Machine-learning estimates, not calculations

We ran surrogate HSE06 on the nearest-neighbour configuration of the Hf_Ga substitutional defect and a single H interstitial in wurtzite GaN [P63mc] and found that its binding energy, neutral complex from neutral partners is 1.92 eV.
We ran surrogate HSE06 on a complex of Ta replacing a Hf atom and an extra, interstitial Mn atom in monoclinic HfO2 [P21/c] and found that its energy gain upon Ta_Hf(+1) + Mn_i(+3) → Ta_Hf–Mn_i(+4) is -0.46 eV.
We ran surrogate HSE06 on a nearest-neighbor pair of an Al vacancy and Ge at an Al site in theta-Al2O3 and found that its fixed-charge binding energy (q = 0) is 0.51 eV.
We ran ML-HSE06 on a complex of substitutional Al on the Si sublattice and Se substituting for Si in 4H-SiC and found that its complex binding energy with E_F at mid-gap is 0.95 eV.
We ran ML-predicted HSE06 on a complex of As on the Zr site and C in place of one O atom in monoclinic ZrO2 [P21/c] and found that its stabilization energy of the pair in As_Zr(+1) + C_O(+6) → As_Zr–C_O(+7) is -0.27 eV.